Crystal, Space group, Case, Functional, Remark, Result
Cu2MgIn2S5, Cm, (100) surface, ML-DFT (r2SCAN), -, surface energy σ 0.6 J m⁻²
GaAs0.3125Sb0.6875/Al0.625Ga0.375As0.6875P0.3125 heterostructure grown on Al0.375Ga0.625As(001), -, -, ML-HSE06 + SOC, this method failed a lab check, VBM of the first layer relative to the second layer 1.3 eV
Ti2NbFeP2, Pnma, -, ML-DFT (r2SCAN), without LO-TO splitting, highest-frequency Γ mode without LO–TO splitting 431 cm^-1
Zn4OTe3, P-43m, -, ML-GW (G0W0@HSE06), -, estimated energy gap 0.8 eV
YAgSn2S4, P2/m, -, ML-r²SCAN+rVV10, -, bulk elastic modulus 68 GPa
glassy Sr44N20H29O7 (ρ = 2.303 g/cm³), -, -, ML-DFT (r2SCAN), a learned potential made the glass, static dielectric constant 14
Zr4Mn2As3Se5, R3m, -, ML-DFT (r2SCAN), -, modulus of elasticity in shear 27 GPa
monolayer ZrNCl on Ti2CCl2, -, -, ML-r²SCAN+rVV10 with HSE06 band edges, this method failed a lab check, barrier height Φ_Bn 0.3 eV
Zr2TaMn2Pt12Au2, I4mm, -, ML-DFT (r2SCAN), -, bare plasma frequency ω_pl 3.5 eV
Mg3Tl4Ag4Ge3Te12, I-4m2, -, ML-hybrid DFT (HSE06), -, optical dielectric constant 10
glassy La14Se46S40, -, -, ML-DFT (r2SCAN), a learned potential made the glass, static dielectric constant 12
Zr3Ag2Zn, P4/mmm, -, ML-DFT (r2SCAN), -, estimated energy gap 0.0 eV
Ca3ZrO5, I4/mcm, O interstitial, ML-DD-RSH-CAM, further charges may be stable, transition level ε(0/-1) measured from the VBM 2.6 eV
I4/mcm Ni2B(211) on Fm-3m MgO(100), -, -, ML-r²SCAN+rVV10 with HSE06 band edges, this method failed a lab check, barrier height Φ_Bn 3.5 eV
Be5Au on AlGaSb2(110), -, -, ML-r²SCAN with HSE06 band edges, this method failed a lab check, barrier height Φ_Bn 0.4 eV
CsRb2V3F9, Pc, -, ML-r²SCAN+U, -, formation energy -3.1 eV atom⁻¹
Y2Ge, I4/mcm, (111) surface, ML-DFT (r2SCAN), -, work function Φ 3.2 eV
Pt2AuBr2, I4/mmm, (114) surface, ML-RPBE, -, ΔE_H (RPBE) -0.2 eV
C16H13ICl2O, P-1, -, ML-r²SCAN+rVV10, -, hole effective mass 8 m_0
Cu3PbC, Pm-3m, -, "ML-r²SCAN, quasi-harmonic to first order", -, mean linear thermal expansion coefficient at room temperature from r2SCAN 16 ppm/K
EuZn2Sn2, P4/nmm, "Sn migration by the vacancy mechanism, path: the easiest", ML-r²SCAN on a learned potential's paths, -, activation energy for migration 0.4 eV
LaPt2 on β-Ga2O3(010), -, -, ML-DFT (r2SCAN), -, interfacial energy γ -0.1 J m⁻²
Sr6SbP3, P2_1/m, -, ML-r²SCAN+rVV10, without LO-TO splitting, highest-frequency Γ mode without LO–TO splitting 266 cm^-1
Sb2SSe2(0001) (R3m) with a MoSi2-type TaNi2(001) overlayer, -, -, ML-r²SCAN+rVV10, this method failed a lab check, ideal work of separation (W_sep) 1.9 J m⁻²
W4B, Imm2, -, ML-DFT (r2SCAN), -, estimated energy gap 0.0 eV
Sc2IrGa5, I4/mmm, (114) surface, an ML model of the study of adsorption in HSE06 (starting from r²SCAN's structures), -, H adsorption energy (HSE06) -0.6 eV
Ni(001) on SiC(11−20) (4H type), -, -, ML-r²SCAN+rVV10 with HSE06 band edges, -, barrier height Φ_Bn 1.6 eV
magnesium ditelluride, Pnnm, Bi-on-Te substitution, ML-hybrid DFT (HSE06), further charges may be stable, transition level ε(+1/0) measured from the VBM 0.1 eV
Zn2ZrMo4N8, P2/c, "neutral vacancy on the N sublattice, nitrogen-rich environment", ML-DFT (r2SCAN), -, formation energy 2.0 eV
amorphous Si61B39 oxynitride with 5% N, -, -, ML-r²SCAN+rVV10, a learned potential made the glass, E-modulus 50 GPa
LaCdAl5O10, P-1, -, ML-DFT (r2SCAN), without LO-TO splitting, highest-frequency Γ mode without LO–TO splitting 917 cm^-1
melt-quenched amorphous Co70Fe11B19, -, -, ML-DFT (r2SCAN), a learned potential made the glass, density 8.3 g cm⁻³